B2O3/GeO2-doped SiO2 glass (7.5 mol% B2O3 and 3.2 mol% GeO2) / ML-r2SCAN (remark: a learned potential made the glass) / ε(0) 3.7
Mn3Ru8Si4Zr (100) in Pm-3m / ML-r2SCAN / surface energy 2.5 J m⁻²